According to ML-r²SCAN, the (311) surface of Nb7Sb in F4132 has a surface energy of 2.2 J m-2.
According to ML-r²SCAN, glassy As42Ta19Te39 (remark: a learned potential made the glass) has a static dielectric constant of 22.
According to ML-r2SCAN with HSE06 band edges, Ru on Sn's site in Zn2Sn7Ru3O24 in Immm (in the growth that favours it most) (remark: further charges may be stable) has a defect formation energy at mid-gap of -0.1 eV.
According to ML-r²SCAN, melt-quenched amorphous Fe61B24Zr8Mo7 (remark: a learned potential made the glass; the modulus is about 15% above a fully relaxed glass's) has an elastic modulus of 169 GPa.
According to an ML model of the study of adsorption in HSE06+D4 (starting from r2SCAN's structures), the (100) surface of magnesium indium vanadium oxide MgInVO4 in No. 76 has a CO adsorption energy (HSE06+D4) of -0.6 eV.
According to ML-r2SCAN+rVV10, the Sb–Se antisite pair in SiSeSb in No. 14 (charge: 0) has a defect formation energy E_form of a closely spaced antisite pair of 1.1 eV.
At the ML-r²SCAN level, Co alloyed with Si (T = 500 K) shows a ΔG_seg at grain boundaries of -0.3 eV.
At the ML-r²SCAN level, NaPaMoO6 in P3112 shows an ε_elec from r2SCAN of 4.7.
According to ML-r2SCAN+rVV10, the (011) surface of Sc2SeS2 in No. 71 has a surface energy of 0.6 J m-2.
According to ML-HSE06+SOC, an InAs/InxGa1−xAs (x = 0.4375) heterostructure on a (001) In0.9375Al0.0625P substrate (remark: this method failed a lab check) has a VBO (InAs relative to In0.4375Ga0.5625As) of 0.2 eV.
At the ML-r2SCAN+rVV10 level, LiScGeTe3 in No. 11 shows a mh* of 0.6 m0.
At the ML model of the study of adsorption in HSE06 (starting from r2SCAN's structures) level, the (130) surface of Sc4NiC2 in Cmcm shows a CO adsorption energy (HSE06) of -2.7 eV.
At the ML-r2SCAN+rVV10 level, glassy 50SnO2-38.9SrO-11.1In2O3 (mol%) (remark: a learned potential made the glass) shows an energy of formation ΔEf of -2.2 eV/atom.
At the ML-r²SCAN level, the manganese ruthenium nitride Mn12Ru4N3 in No. 83 shows an unscreened plasma frequency of 2.0 eV.
At the ML-r²SCAN level, TiSb2 on 3C-SiC(110) shows an interfacial energy of 2.2 J m-2.
According to ML-r²SCAN, Sc2SiSnPdPt in No. 139 has an electron-phonon resistivity at 300 K of 47 μΩ-cm.
At the ML-r2SCAN+rVV10 with HSE06 band edges level, Ta2Se/monolayer GaS (remark: this method failed a lab check) shows an n-type SBH of 0.4 eV.
At the ML-r²SCAN level, the (100) surface of Ce3CuGeS7 in No. 198 shows an IP of 4.7 eV.
At the ML-r²SCAN level, the strontium magnesium fluoride SrMgF4 in No. 224 shows a mh* of 5 m0.
According to ML-r2SCAN with HSE06 band edges, Pm on Cu's site in Cu2Al2TeS3 in C2 (in the growth that favours it most) (remark: further charges may be stable) has a defect formation energy at mid-gap of 3.1 eV.
At the ML-evGW0 level, the barium gallium oxide Ba3Ga2O6 in No. 139 shows an estimated E_gap of 2.9 eV.
According to ML-r²SCAN, Mg3TiVBN6 in P21 has a formation energy from the elements of -1.2 eV/atom.
At the ML-r2SCAN+rVV10 level, the (201) surface of BaSrMgTe3 in Pnma shows a surface energy of 0.5 J m-2.
According to ML-r²SCAN, (Ag,Ge)Ox-inserted amorphous SiO2/HfO2 (inserted cations: 50% Ag, 50% Ge) (remark: a learned potential made the glass; this method failed a lab check; the HfO2 is largely crystalline) has a threshold voltage shift of -0.71 V.